About these data: all values are estimated by a machine-learned model of the named method and are neither calculated nor measured. Some random noise has been added.

Checked the ML-predicted HSE06 hybrid DFT binding energy (neutral pair from neutral constituents, > 0 is attractive) for Sb_{Se}-Clᵢ in 2H-tungsten diselenide and got 0.4 eV.
Here the pair binding energy (neutral defects, positive if bound) for the complex formed by Nb at an interstitial site and a Cl-on-N substitution (Nb$_{\mathrm{i}}$–Cl$_{\mathrm{N}}$) in aluminium nitride (AlN) is given by ML-predicted HSE06 hybrid DFT as 0.28 eV.
System: an interstitial S atom next to an interstitial N atom in alpha-alumina; functional: ML-predicted HSE06 hybrid DFT; association energy (neutral pair from neutral constituents, positive = bound): about 2.9 eV.
The ML-predicted HSE06 hybrid DFT prediction for the pair binding energy (positive if bound) for neutral pair from neutral constituents of a vacancy of S next to interstitial Au in zinc-blende ZnS (F-43m) is about 4.9 eV.
